Surrogate-model predictions

{"compound": "monoclinic HfO2", "system": "one Ni atom in an interstitial position directly beside Ti on the Hf sublattice", "method": "ML-predicted HSE06", "binding energy of the +2 complex [eV]": 0.44}
{"compound": "4H-SiC", "space_group": "P63mc", "system": "F_C substitution next to germanium on the carbon site", "method": "surrogate HSE06", "binding energy associated with F_C(-1) + Ge_C(0) → F_C–Ge_C(-1) [eV]": 1.2}
{"compound": "β-Si3N4", "system": "complex of B substituting for Si and La replacing a Si atom", "method": "ML-estimated HSE06", "binding energy, neutral complex from neutral partners [eV]": 1.6}
{"compound": "wurtzite GaN", "system": "single Ti atom replacing Ga as a nearest neighbour of Zr on the Ga sublattice", "method": "ML-predicted HSE06", "fixed-charge binding energy for Ti_Ga(0) + Zr_Ga(+1) → Ti_Ga–Zr_Ga(+1) [eV]": 0.18}
{"compound": "silicon", "system": "first-neighbour pair formed by the S_Si substitutional defect and one Pd atom in place of a host Si atom", "method": "ML-estimated HSE06", "energy lowering upon pairing, Pd_Si(0) + S_Si(+1) → Pd_Si–S_Si(+1) [eV]": 1.54}
{"compound": "zinc-blende GaAs", "system": "Sn substituting for Ga paired with one Cl atom in place of a host As atom at nearest-neighbour distance", "method": "surrogate HSE06", "binding energy for E_F pinned at mid-gap [eV]": -0.06}
{"compound": "monoclinic ZrO2", "system": "Zn at a Zr site beside Al at a Zr site", "method": "surrogate HSE06", "binding energy of the pair in charge state -3 [eV]": -0.03}
{"compound": "rock-salt MgO", "system": "Zn on Mg's site next to interstitial Ni", "method": "estimated HSE06", "fixed-charge binding energy for Zn_Mg(0) + Ni_i(+1) → Zn_Mg–Ni_i(+1) [eV]": 0.38}
{"compound": "α-Al2O3", "system": "complex of interstitial Be and substitutional Re on the Al site at nearest-neighbour separation", "method": "ML-HSE06", "binding energy of the -1 complex [eV]": 1.63}
{"compound": "HfSiO4", "space_group": "I41/amd", "system": "P on the Si site beside Ag on the Si site", "method": "surrogate HSE06", "fixed-charge binding energy for Ag_Si(-3) + P_Si(-1) → Ag_Si–P_Si(-4) [eV]": -0.35}
{"compound": "α-quartz SiO2", "system": "C substituting for O paired with Te in place of one O atom", "method": "ML-estimated HSE06", "binding energy (attraction positive) for C_O(+2) + Te_O(+1) → C_O–Te_O(+3) [eV]": 1.13}
{"compound": "In0.5Ga0.5As, with In and Ga in alternate (001) planes (the real alloy is mostly random)", "system": "P-on-As substitution and the N interstitial on neighbouring sites", "method": "estimated HSE06", "binding energy for all-neutral constituents [eV]": 0.44}
{"compound": "wurtzite ZnO", "space_group": "P63mc", "system": "O_Zn-Zn_i complex", "method": "ML-predicted HSE06", "defect-pair binding energy for O_Zn(-1) + Zn_i(+2) → O_Zn–Zn_i(+1) [eV]": 3.4}
{"compound": "zinc-blende SiGe", "space_group": "F-43m", "system": "O interstitial beside a Li interstitial, an ordered alloy", "method": "estimated HSE06", "binding energy (positive if they attract) (between neutral defects) [eV]": 0.35}
{"compound": "InGaZnO4", "space_group": "P2/m", "system": "complex of As in place of one Zn atom and Mg substituting for Zn, an ordered alloy", "method": "ML-HSE06", "binding energy (positive if they attract) (Fermi level at the valence band's top) [eV]": 0.03}
{"compound": "2H-MoS2", "system": "rhenium on the molybdenum site beside indium on the molybdenum site", "method": "ML-estimated HSE06", "binding energy associated with In_Mo(-2) + Re_Mo(+1) → In_Mo–Re_Mo(-1) [eV]": 0.86}
{"compound": "2H-WS2", "space_group": "P63/mmc", "system": "Mo on the W site next to a S atom occupying a W site", "method": "ML-HSE06", "binding energy associated with Mo_W(0) + S_W(0) → Mo_W–S_W(0) [eV]": 0.01}
{"compound": "HfZrO4", "space_group": "Pc", "system": "In on the Hf site next to Zn on the Hf site, an ordered alloy", "method": "ML-HSE06", "binding energy for In_Hf(-1) + Zn_Hf(0) → In_Hf–Zn_Hf(-1) [eV]": 0.5}
{"compound": "bromellite (BeO)", "system": "single S atom replacing O and Zn occupying one Be site on neighbouring sites", "method": "surrogate HSE06", "E_B (neutral) [eV]": 0.39}
{"compound": "wurtzite AlN", "system": "Sr in place of one Al atom paired with an extra, interstitial N atom", "method": "ML-HSE06", "complex binding energy for total charge +2 [eV]": 1.61}
{"compound": "zinc-blende InP", "space_group": "F-43m", "system": "Ba on the In sublattice in the first coordination shell of the N_P substitutional defect", "method": "ML-estimated HSE06", "fixed-charge binding energy for Ba_In(-1) + N_P(0) → Ba_In–N_P(-1) [eV]": 0.73}
{"compound": "rutile GeO2", "system": "single S atom replacing O and the Cr_i defect side by side", "method": "surrogate HSE06", "binding energy when E_F lies at the valence band's top [eV]": -1.99}
{"compound": "bixbyite In2O3", "system": "first-neighbour pair formed by an extra Li atom between lattice sites and Ge at a site normally held by In", "method": "ML-predicted HSE06", "equilibrium binding energy at the conduction band's bottom [eV]": -0.17}
{"compound": "zinc-blende GaP", "system": "F substituting for P in the first coordination shell of the Ga monovacancy", "method": "ML-HSE06", "binding energy (positive if they attract) (F_P(+2) + v_Ga(-2) → F_P–v_Ga(0)) [eV]": 2.92}
{"compound": "bixbyite Y2O3", "system": "C_Y-Nb_Y pair", "method": "ML-predicted HSE06", "defect-pair binding energy for C_Y(+1) + Nb_Y(0) → C_Y–Nb_Y(+1) [eV]": 1.28}
{"compound": "monoclinic Ga2O3", "system": "Cl replacing an O atom next to a Li atom at an interstitial site", "method": "ML-estimated HSE06", "binding energy (positive if they attract) (Fermi level at the host's own trapped hole's level) [eV]": -0.35}
{"compound": "diamond-cubic Ge", "space_group": "Fd-3m", "system": "Ga-on-Ge substitution in the first coordination shell of the Sb-on-Ge substitution", "method": "ML-predicted HSE06", "binding energy of the neutral pair [eV]": 1.19}
{"compound": "B3 AlAs", "system": "Ga atom occupying an Al site next to interstitial O", "method": "ML-predicted HSE06", "complex binding energy, Ga_Al(0) + O_i(0) → Ga_Al–O_i(0) [eV]": 0.02}
{"compound": "diamond (C)", "system": "Cl at an interstitial site immediately neighbouring an extra H atom between lattice sites", "method": "surrogate HSE06", "energy gain upon Cl_i(0) + H_i(0) → Cl_i–H_i(0) [eV]": 2.97}
{"compound": "tetragonal rutile SnO2", "system": "nearest-neighbor pair of substitutional zirconium on the tin sublattice and yttrium on the tin site", "method": "ML-HSE06", "Fermi-level-dependent binding energy at the conduction band's bottom [eV]": 0.19}